A machine-learned model estimated all of the following values to approximate the stated functional; they are not calculations or measurements. Some random noise has been added.

The minimum segregation energy (interface minus semiconductor interior, at the most favourable site) that ML-predicted r2SCAN assigns to a single Li interstitial at the interface of SiGe(110) with an overlayer of Pb (remark: an idealized interface) is -0.7 eV.
Within ML-predicted r2SCAN, the dopant segregation energy (best interface site relative to the semiconductor interior, negative if the interface is preferred) for the Ta_i defect in the interfacial region of Er3Si5/Si(110) (remark: an idealized interface) comes to -2.7 eV.
For the interfacial dopant segregation energy for the Cu/Si(111) heterointerface hosting S substituting for Si (remark: an idealized interface), the ML-predicted r2SCAN value is -1.67 eV.
With ML-predicted r2SCAN, the segregation energy (final minus initial energy as the dopant leaves the semiconductor interior for the best interface site) for the ZrGe2/Ge(001) heterointerface hosting substitutional As on the Ge site (remark: an idealized interface) is about -1.2 eV.
For Sb substituting for Ge located at the Ge(001)/Ti5Si3 boundary (remark: an idealized interface), the segregation energy at the ML-predicted r2SCAN level of theory is -1.5 eV.
We consider N on the Si sublattice at an interface site in the Pd/SiGe(110) stack (remark: an idealized interface), for which the ML-predicted r2SCAN segregation energy per dopant atom is -2.0 eV.
In the ML-predicted r2SCAN description of Se occupying one Si site at the interface of TaSi2 on SiGe(110) (remark: an idealized interface), the minimum segregation energy (interface minus semiconductor interior, at the most favourable site) is -1.90 eV.
Here the energy of segregation (dopant at the optimal interface site minus dopant in the semiconductor) for Al substituting for Si placed at the PtTe2 (relaxed from COD 1537197)-on-Si(110) interface (remark: an idealized interface) is given by ML-predicted r2SCAN as about -1.3 eV.
